* YScMo2W2O12 in No. 28: ML-DFT (r2SCAN) plasma frequency 1.21 eV